| formula | symmetry | case | method | dissolution energy from the elemental solute [eV] |
|---|---|---|---|---|
| Au | Fm-3m | dilute Ge solute | ML-DFT (r2SCAN) | 0.6 |